# Output of a DFT surrogate for known or invented materials (not calculations)

We ran ML-r²SCAN on tetragonal CuRhNi2 (I4/mmm, #139) and found that its lowest plasma frequency ω_p is 4.9 eV. We ran ML-r²SCAN on Ir2Al3 (I4/mmm) and found that its lowest plasma frequency ω_p is 2.7 eV.